Estimated by a model fitted to DFT

Calculations on a vacancy on the Hf sublattice directly beside substitutional Te on the O site in HfZrO4 (Pc) (an ordered alloy) with estimated HSE06 (remark: shallow levels aren't counted) yield a location of ε(-2/-4) above the valence band edge of 3.2 eV.

With estimated HSE06, we obtain for substitutional Fe on the Sn sublattice next to interstitial Li in rutile SnO2 (P42/mnm) (remark: shallow levels aren't counted) an energy of the +2/+1 transition above the valence band top of 0.54 eV.

Calculations on La on the Ga site beside substitutional C on the N sublattice in wurtzite GaN with ML-HSE06 (remark: shallow levels aren't counted) yield a transition level above valence band (0/-1) of 1.55 eV.

With estimated HSE06, we obtain for the first-neighbour pair formed by one C atom in place of a host Si atom and the Be_Si substitutional defect in α-quartz SiO2 (remark: shallow levels aren't counted) a transition level for +1/0 relative to the VBM of 0.98 eV.

With ML-HSE06, we obtain for N on B's site next to P on B's site in h-BN (remark: shallow levels aren't counted) a +1/0 level relative to the VBM of 3.15 eV.

With ML-HSE06, we obtain for Mg on W's site next to P on Se's site in bulk 2H-WSe2 (remark: shallow levels aren't counted) a (-2/-3) level measured from the valence band maximum of 1.33 eV.

Calculations on As on Hf's site next to Mg on Hf's site in polar orthorhombic HfO2 with estimated HSE06 (remark: shallow levels aren't counted) yield a (-3/-5) level measured from the valence band maximum of 5.15 eV.

Calculations on a single Si vacancy next to the Sb_Si substitutional defect in zircon-type HfSiO4 with ML-estimated HSE06 (remark: shallow levels aren't counted) yield a ε(+1/0) − E_V of 2.03 eV.

Calculations on a nearest-neighbor pair of an extra, interstitial K atom and a Mo vacancy in bulk 2H-MoS2 with ML-predicted HSE06 (remark: shallow levels aren't counted) yield a ε(-1/-2) referenced to the valence band edge of 0.91 eV.

Calculations on the Be-on-Y substitution and Cl occupying one O site side by side in bixbyite Y2O3 with ML-estimated HSE06 (remark: shallow levels aren't counted) yield a thermodynamic -1/-2 level above the valence band of 5.37 eV.

Calculations on the Co_Si-O_Si pair in 4H-SiC with ML-predicted HSE06 (remark: shallow levels aren't counted) yield a ε(-1/-2) − E_V of 2.2 eV.

Calculations on the N_Si-Pd_Si pair in diamond cubic Si with estimated HSE06 (remark: shallow levels aren't counted) yield a thermodynamic charge transition level (0/-1) from the valence band of 0.62 eV.

With estimated HSE06, we obtain for Mg at a site normally held by Ge next to the V_Ge defect in diamond-cubic Ge (Fd-3m) (remark: shallow levels aren't counted) a (0/-1) level measured from the valence band maximum of 0.05 eV.

Calculations on C on F's site next to interstitial Cr in CaF2 (Fm-3m) with estimated HSE06 (remark: shallow levels aren't counted) yield a transition level for +3/+2 relative to the VBM of 3.35 eV.

Calculations on the P_N substitutional defect next to the Fe interstitial in wurtzite AlN with surrogate HSE06 (remark: shallow levels aren't counted) yield a thermodynamic charge transition level (+1/0) from the valence band of 3.47 eV.

With ML-HSE06, we obtain for Ca occupying one In site in the first coordination shell of the O_i defect in bixbyite In2O3 (Ia-3) (remark: shallow levels aren't counted) a +2/+1 charge-state transition energy above the VBM of 0.18 eV.

With ML-HSE06, we obtain for interstitial K next to interstitial N in zinc-blende CdTe (remark: shallow levels aren't counted) a transition level above valence band (+1/0) of 0.26 eV.

With estimated HSE06, we obtain for Ag on Zn's site next to interstitial O in zinc-blende ZnSe (remark: shallow levels aren't counted) a (+1/0) level measured from the valence band maximum of 0.09 eV.

With ML-predicted HSE06, we obtain for the nearest-neighbour configuration of the B_Si substitutional defect and the C-on-Si substitution in β-Si3N4 (remark: shallow levels aren't counted) a position of the 0/-1 level above the VBM of 1.65 eV.

With surrogate HSE06, we obtain for the N_O substitutional defect paired with a vacancy on the O sublattice at nearest-neighbour distance in tetragonal SrTiO3 (I4/mcm) (remark: shallow levels aren't counted) a E(+6/+4) − E_VBM of 1.42 eV.

Calculations on Na at a Ga site next to Re on the Ga site in beta-Ga2O3 (C2/m) with ML-predicted HSE06 (remark: shallow levels aren't counted) yield a 0/-1 thermodynamic level (from VBM) of 3.28 eV.

Calculations on the In-on-Ge substitution immediately neighbouring Ba on the Ge sublattice in quartz-type GeO2 with ML-HSE06 (remark: shallow levels aren't counted) yield a -1/-2 thermodynamic level (from VBM) of 3.2 eV.

Calculations on substitutional S on the Ge site with one Na atom in an interstitial position as its nearest neighbour in SiGe, ordered as zinc blende (the real alloy is random) with ML-HSE06 (remark: shallow levels aren't counted) yield an energy of the 0/-1 transition above the valence band top of 1.05 eV.

With ML-HSE06, we obtain for the Be_C-Sc_C pair in diamond (remark: shallow levels aren't counted) a transition level above valence band (-1/-2) of 4.97 eV.

Calculations on Be on Zr's site next to C on Si's site in zircon, ZrSiO4 with ML-HSE06 (remark: shallow levels aren't counted) yield a ε(+1/0) referenced to the valence band edge of 0.94 eV.

With surrogate HSE06, we obtain for interstitial Be beside In on the La site in A-La2O3 (remark: shallow levels aren't counted) a ε(0/-2) − E_V of 4.72 eV.

With ML-HSE06, we obtain for one Hf atom in place of a host In atom immediately neighbouring Mn substituting for Zn in InGaZnO4 (P2/m) (an ordered alloy) (remark: shallow levels aren't counted) a transition level for +3/+2 relative to the VBM of 0.17 eV.

With surrogate HSE06, we obtain for a nearest-neighbor pair of In on the Zr site and Ge at a Zr site in monoclinic ZrO2 (P21/c) (remark: shallow levels aren't counted) a +2/+1 charge-state transition energy above the VBM of 0.26 eV.

Calculations on Ga occupying one O site in the first coordination shell of one Cu atom in place of a host Mg atom in rock-salt MgO with ML-HSE06 (remark: shallow levels aren't counted) yield a E(+1/0) − E_VBM of 3 eV.

With ML-HSE06, we obtain for a complex of substitutional Cu on the Si sublattice and Nb substituting for Si in Si2N2O (Cmc21) (remark: shallow levels aren't counted) a -2/-3 ionization level above the VBM of 5.13 eV.

With ML-predicted HSE06, we obtain for a nearest-neighbor pair of Sn at an Al site and Cd replacing an Al atom in corundum (Al2O3) (remark: shallow levels aren't counted) a transition level above valence band (0/-2) of 6.23 eV.

Calculations on tin replacing an aluminum atom beside nitrogen at an arsenic site in zinc-blende AlAs (F-43m) with ML-HSE06 (remark: shallow levels aren't counted) yield a 0/-1 charge-state transition energy above the VBM of 1.85 eV.